Estimates, from a fitted model

# ML-estimated bulk modulus [GPa]; ML-estimated Debye temperature [K]; ML-estimated volume per atom [Å³/atom]; ML-estimated room-temperature thermal conductivity [W/(m K)]
Fe3P0.54S0.46 is 152 370 11.9 4.13
V7Si3O21 is 86 550 11.4 3.93
MgCd2Se3 is 51 200 27 2.97
O6Si2SrTi is 110 550 12.2 2.89
TaGaFeBO7 is 197 530 10.3 4.66
SrMnH9 is 32.3 430 9.0 2.17
RbIn(SiO3)2 is 84 470 13.7 3.28
CeAu4As12 is 83 240 21 1.91